Approximate values from a learned model for possibly hypothetical materials.

| Compound | Symmetry | System | Method | Remark | Result |
|---|---|---|---|---|---|
| 1L-phosphorene/Re (10-10) interface | - | - | ML-r2SCAN+rVV10 | - | unrelaxed work of separation 4.82 J/m² |
| SnO₂(N₂O₄) | P2₁/c | nitrogen vacancy migration, ion charge: 2, path: the easiest | ML-r2SCAN on a learned potential's paths | - | migration barrier 1.39 eV |
| (001)-oriented TiTe₃ surface | P2₁/m | - | ML-RPBE | - | adsorption energy of CO by RPBE 0.05 eV |
| H-terminated diamond (001) with a TaS₂ overlayer | - | - | ML-DFT (r2SCAN) | - | interface energy 1.09 J/m² |
| Mn2CoZn | P4/nmm | - | ML-DFT (r2SCAN) | - | bulk modulus 110 GPa |
| Al0.1875Ga0.8125As/In0.25Al0.4375Ga0.3125As0.875P0.125 on In0.375Ga0.625P(001) | - | - | ML-HSE06+SOC | this method failed a lab check | hole barrier from the first layer into the second 0.10 eV |
| amorphous Al₀.₅Ta₀.₅O₁.₀₇N₀.₄₆/GaN stack | - | - | ML-r2SCAN with hybrid band edges | a learned potential made the glass; this method failed a lab check | electron barrier 1.08 eV |
| TiN(001) on BaF2(110) (fluorite structure) | - | - | ML-r2SCAN+rVV10 | this method failed a lab check | work of separation 0.59 J/m² |
| amorphous Al₀.₃₄Hf₀.₂₈Ti₀.₂₁Zr₀.₁₇O₁.₈₃ | - | - | ML-r2SCAN with HSE06's shift | a learned potential made the glass; this method failed a lab check | predicted Tauc gap 4.38 eV |
| Sr2Al2O5 | C2/m | - | ML-hybrid DFT (HSE06) | - | electronic permittivity 2.90 |
| amorphous C68Ir32 at 2.043 g/cm³ | - | - | ML-r2SCAN+rVV10 | a learned potential made the glass | formation energy 0.50 eV/atom |
| Tm₃Y₁₃O₂₄ | P1 | - | ML-DFT (r2SCAN) | - | shear modulus 67 GPa |
| 6H-SiC (0001) with a WNi₄ overlayer | - | - | ML-r2SCAN with HSE06 band edges | this method failed a lab check | electron barrier 1.29 eV |
| Ra₂MgB₆O₁₂ | R-3 | - | ML-DFT (r2SCAN) | - | hole mass 3.6 m_e |
| TiTl2Ag2O4 | P2/c | - | ML-DFT (r2SCAN) | - | bulk modulus 35.3 GPa |
| (01-1)-oriented Cs₆Be₅InBr₁₈ surface | P-1 | - | ML-r2SCAN+rVV10 | - | surface energy 0.17 J/m2 |
| Au2B3 | Cmcm | B migration by the vacancy mechanism, path: the easiest | ML-r2SCAN on a learned potential's paths | - | migration barrier 0.96 eV |
| amorphous Y₀.₄₆Sc₀.₂₇Si₀.₂₄Ti₀.₀₃O₁.₆₃₅ | - | - | ML-hybrid DFT (HSE06) | a learned potential made the glass | predicted gap with tail states 5.09 eV |
| amorphous In₀.₂₃Ge₀.₁₆Se₀.₆₁ | - | - | ML-r2SCAN+rVV10 | a learned potential made the glass | Young's modulus 27.3 GPa |
| amorphous In32Sb11Ge9Te48 | - | - | ML-DFT (r2SCAN) | a learned potential made the glass | static dielectric constant 29.6 |
| La₂Pt₄Sn₃Bi | Pmm2 | - | ML-DFT (r2SCAN) | - | shear modulus 26.9 GPa |
| amorphous Cr₀.₃₁Te₀.₆₉ | - | - | ML-r2SCAN+rVV10 | a learned potential made the glass | density 5.64 g/cm³ |
| 3C-SiC (110) with a Sr₅Si₃ overlayer | - | - | ML-r2SCAN with HSE06 band edges | this method failed a lab check | electron barrier 0.61 eV |
| C₁₅H₁₄Cl₂N₂O₂ | P-1 | - | ML-r2SCAN+rVV10 | - | hole mass 9.8 m_e |
| La5Sn2Sb | I4/mcm | (001) surface | ML-r2SCAN+rVV10 | - | surface energy 0.87 J/m2 |
| alpha-Ta | - | Sn in dilute solid solution | ML-DFT (r2SCAN) | - | heat of solution from its element -0.36 eV |
| Na₃Li₂Ge₃ | P6₃/mcm | - | ML-DFT (r2SCAN) | - | plasma frequency 2.99 eV |
| (301)-oriented K₂ZnSiTe₄ surface | I-4 | - | an ML model of the study of adsorption in HSE06 (starting from r2SCAN's structures) | - | adsorption energy of CO by HSE06 -0.27 eV |
| HfGe₂ (021) [Cmcm]/ZnSiAs₂ (110) [I-42d] | - | - | ML-r2SCAN+rVV10 | this method failed a lab check | work of separation 1.05 J/m² |
| Ca5Te3O14 | Cmce | - | ML-DFT (r2SCAN) | - | hole mass 3.5 m_e |
| Ca₂(WO₄)₂·H₂O | C2 | - | ML-DFT (r2SCAN) | - | hole mass 6.5 m_e |
| In₀.₅Al₀.₁₈₇₅Ga₀.₃₁₂₅As/Zn₀.₃₇₅Mg₀.₆₂₅S heterostructure grown on InP(001) | - | - | ML-HSE06+SOC | this method failed a lab check | electron barrier from the first layer into the second 0.74 eV |